formula & symmetry & system & functional & remark & result \\
\hline
CaRu2O6 & P-31m & - & ML-r2SCAN, quasi-harmonic to first order & - & average linear CTE at 300 K (r2SCAN) 6 10⁻⁶/K \\
SmZnAsO & R-3m & - & ML-DFT-r2SCAN & without LO-TO splitting & highest phonon wavenumber at q = 0 (without LO–TO splitting) 435 cm⁻¹ \\
tetragonal ScVO4 (101)/cubic BaSnO3 (110) junction & - & - & ML-r2SCAN+rVV10 with HSE06 band edges & - & valence band lineup (ScVO4 measured from BaSnO3) -0.5 eV \\
La2Ti3Sn4 & Pnma & (010) surface & ML-DFT-r2SCAN & - & work function 4.2 eV \\